Estimates from a network trained on simulations.

When TbOs2Ge2 (I4/mmm) is calculated with ML-r2SCAN, the B/G is 2.33.